Machine-learning estimates, not calculations

ML-estimated HSE06 predicts that interstitial Pd (Pd_i) diffusion in ZnTe (zinc telluride) (+2 charge state) has a migration barrier of 0.8 eV.

estimated r2SCAN gives interstitial Si (Si_i) diffusion in HfO2 (hafnia) in Pca21 (polar orthorhombic, -2 charge state) a migration barrier of 0.93 eV.

ML-predicted HSE06 predicts that I migration by the vacancy mechanism in BN in F-43m (zinc-blende, on N's site, paired with a vacancy of N, charge +1) has a migration barrier of 7.5 eV.

ML-r2SCAN gives interstitial Ge (Ge_i) diffusion in Y2O3 (yttria) in Ia-3 (bixbyite, +2 charge state) a migration barrier of 1.52 eV.

ML-estimated HSE06 predicts that the C_i-B_Ga associate in GaN (gallium(III) nitride) (remark: shallow levels aren't counted) has a transition level ε(+/0) measured down from the CBM of 1.11 eV.

ML-HSE06 gives Zn on Ti's site next to a vacancy of Ti in rutile TiO2 in P42/mnm a binding energy Eb (positive = bound) for EF = Ev + Eg/2 of -0.42 eV.

surrogate r2SCAN predicts that vacancy-mediated Bi diffusion on the Si sublattice in SiC (silicon carbide) in F-43m (3C, +3 charge state) has a migration barrier of 6.88 eV.

ML-predicted HSE06 predicts that Hf on Mo's site next to In on Mo's site in 2H-MoS2 in P63/mmc (remark: shallow levels aren't counted) has a transition level ε(-/2-) measured from the VBM of 0.39 eV.